Q: What does ML-r2SCAN+rVV10 with HSE06 band edges give for Pb(001) on Ta2O5(111) (B-type pentoxide structure)?
A: The n-type SBH is 0.9 eV.

Task: estimate the ML-r2SCAN+rVV10 with HSE06 band edges result for Pt(111)/Bi$_2$O$_3$(010) (bismite structure).
Answer: n-type SBH 1.8 eV

Q: What does ML-r2SCAN+rVV10 with HSE06 band edges give for Au(001) on La2SiO5(−101) (X1 oxyorthosilicate structure)?
A: The n-type SBH is 3.5 eV.

Q: What does ML-r2SCAN+rVV10 with HSE06 band edges give for Bi(0001)/SrO(110) (rock salt structure)?
A: The n-type SBH is 1.7 eV.

Q: What does ML-r2SCAN+rVV10 with HSE06 band edges give for Sn(100)/LiYF$_4$(112) (scheelite structure)?
A: The n-type SBH is 4.0 eV.

Task: estimate the ML-r2SCAN+rVV10 with HSE06 band edges result for K(110)/SiC(11$\bar{2}$0) (4H structure).
Answer: n-type SBH 1.3 eV

Q: What does ML-r2SCAN+rVV10 with HSE06 band edges give for Al(111) on ZrO2(−111) (baddeleyite structure)?
A: The n-type SBH is 1.1 eV.

Q: What does ML-r2SCAN+rVV10 with HSE06 band edges give for Al(001)/SrHfO$_3$(001) (orthorhombic perovskite structure)?
A: The n-type SBH is 1.3 eV.

Q: What does ML-r2SCAN+rVV10 with HSE06 band edges give for Pt3Sn(111) on Sr-ended SrZrO3(101) (orthorhombic perovskite structure)?
A: The n-type SBH is 2.3 eV.

Q: What does ML-r2SCAN+rVV10 with HSE06 band edges give for Pb(111) on Hf-ended SrHfO3(101) (orthorhombic perovskite structure)?
A: The n-type SBH is 2.6 eV.

Q: What does ML-r2SCAN+rVV10 with HSE06 band edges give for Pd(001)/ZnGa$_2$O$_4$(001) (spinel structure)?
A: The n-type SBH is 1.6 eV.

Q: What does ML-r2SCAN+rVV10 with HSE06 band edges give for Zn(0001)/Ti-terminated PbTiO$_3$(100) (tetragonal perovskite structure)?
A: The n-type SBH is 0.8 eV.

Task: estimate the ML-r2SCAN+rVV10 with HSE06 band edges result for Pb(001)/LiYF$_4$(112) (scheelite structure).
Answer: n-type SBH 3.8 eV

Q: What does ML-r2SCAN+rVV10 with HSE06 band edges give for Cu3Au(111) on Na2O(110) (antifluorite structure)?
A: The n-type SBH is 1.1 eV.

Task: estimate the ML-r2SCAN+rVV10 with HSE06 band edges result for Mg(0001)/MgWO$_4$(010) (wolframite structure).
Answer: n-type SBH 0.4 eV

Task: estimate the ML-r2SCAN+rVV10 with HSE06 band edges result for Pb(111)/BaO(110) (rock salt structure).
Answer: n-type SBH 0.6 eV